Estimated by a model fitted to DFT

When Fe substituting for B next to Ta in place of one B atom in hexagonal BN is calculated with ML-HSE06 (remark: shallow levels aren't counted), the thermodynamic +2/+1 level above the valence band is 1.24 eV.
When substitutional Sn on the Mg sublattice next to a H atom at an interstitial site in rock-salt MgO is calculated with ML-predicted HSE06, the binding energy for E_F pinned at mid-gap is -0.87 eV.